Machine-learning estimates for known or invented materials (not simulated directly).

C2 Ir3 N1 Y3 (space group P63mc) by ML-DFT (r2SCAN) → formation energy per atom -0.80 eV per atom
CdSe (10-10)/Be5Au interface by ML-DFT (r2SCAN) → interfacial energy σ 0.54 J/m²
Cs1 In2 Sb1 Se2 (001) surface (space group P-4m2) by ML-r2SCAN+rVV10 → valence band maximum below the vacuum level 2.09 eV
Mo57B33W10 metallic glass by ML-DFT (r2SCAN) (remark: a learned potential made the glass) → E_form -0.01 eV per atom
Ca2Y2O5 (space group P-3), (0001) surface, from the bulk band edges by ML-hybrid DFT (HSE06) → valence band maximum below the vacuum level 6.01 eV
Na5ScF8 (space group C2) by ML-hybrid DFT (HSE06) → ion-clamped dielectric constant 1.86
O8 V1 Y1 Zr2 (space group I-42m) by ML-DFT (r2SCAN) (remark: without LO-TO splitting) → highest-frequency Γ mode without LO–TO splitting 835 cm^-1
LiGe2P3 (space group Cmc21) by ML-r2SCAN+rVV10 → modulus of rigidity 35.0 GPa